Sb3As (space group R3m) by ML-r2SCAN+rVV10 → mean atomic volume 28 Å³/atom
amorphous Al51Si49 oxynitride with 23% N by ML-r2SCAN with HSE06's shift (remark: a learned potential made the glass; this method failed a lab check) → refractive index at 633 nm 1.70